{"formula": "CuRhFe2", "sg": "I4/mmm, #139", "xc": "ML-r²SCAN", "orientation-averaged linear expansion coefficient α(300 K) [10⁻⁶/K]": 11.7}
{"formula": "NbFeB2", "sg": "Pmmn, #59", "xc": "ML-r2SCAN, quasi-harmonic to first order", "direction-averaged linear expansion coefficient αL(300 K) computed with the r2SCAN functional [10⁻⁶/K]": 5.8}
{"formula": "Cs2ScReC6N6", "sg": "Fm-3m, #225", "xc": "ML-r2SCAN, quasi-harmonic to first order", "direction-averaged linear expansion coefficient αL(300 K) computed with the r2SCAN functional [10⁻⁶/K]": 6.0}
{"formula": "Y3HfCu6Pd6C", "sg": "I4/mmm", "xc": "ML-r²SCAN", "orientation-averaged linear expansion coefficient α(300 K) [10⁻⁶/K]": 12.2}